Surrogate-model predictions

{"compound": "Fd-3m SrPd2(100) on Fd-3m ZrW2(100)", "method": "ML-r2SCAN+rVV10", "separation work [J/m^2]": 4.18}
{"compound": "Fd-3m LiGa(111) on P63/mmc Mg(10-11)", "method": "ML-r2SCAN+rVV10", "separation work [J/m^2]": 0.9}
{"compound": "HfSiS(001) [P4/nmm]/CuI(110) [F-43m] interface", "method": "ML-r2SCAN+rVV10", "remark": "this method failed a lab check: work of separation", "separation work [J/m^2]": 0.25}
{"compound": "P63/mmc Sm(0001) on Fd-3m YPt2(111)", "method": "ML-r2SCAN+rVV10", "separation work [J/m^2]": 3.34}